Estimates, from a fitted model

Columns: ML-estimated atomic volume Ω [Å³ per atom]; ML-estimated formation enthalpy per atom [eV/atom]
Cr₂U₂As₂O₁₇ | 15.88, -2.1
Na4U2Te17As5 | 31.4, -0.46
Sc10.67U0.33Os4 | 20.5, -0.40
K2Bi2UO10 | 16.99, -1.8
Rb₂UPd₂.₈Ni₀.₂S₆ | 24.4, -1.1
Al₁₉U₂I₆ | 24.0, -0.39
RbUF₆ | 17.87, -3.6
Na3NpH2Se6 | 24.2, -0.9
ULi₄C₃O₁₁ | 11.36, -2.2
Al₃ThSb₂ | 24.4, -0.48
U₂H₂W₂O₁₃ | 14.83, -2.4
PaH₁.₉Si₀.₁ | 11.93, -0.41
UFe₂O₆ | 11.74, -2.4
KSmU2O8 | 15.00, -3.3
MoU₂Na₂O₁₀ | 15.05, -2.8
ULiAsH₈S₁₀ | 18.38, -0.51
Pu2SrMnSi7 | 18.38, -0.54
CsPoBr3 | 39.2, -1.2
UK₂P₂O₉ (C2/c, no. 15) | 15.86, -2.8
Li₂₀Pu₃₁ | 25.9, -0.08
CoUP₂ | 15.94, -1.0
Pd₂₀Pu₃₁ (I4/mcm, no. 140) | 23.7, -0.59
U2RhO8 | 15.04, -2.7
ThCu₂P₁.₉₇Zn₀.₀₃ (P-3m1, no. 164) | 18.13, -0.8
UCe₃ | 29.7, -0.05
UNi₀.₀₄Co₀.₉₆Ge | 16.90, -0.48
CdTh₂ | 29.7, -0.16
U₄Sc₇Si₆ | 21.0, -0.68
ThSe2I2 | 35.5, -1.3
Zn₁₃Th | 15.96, -0.19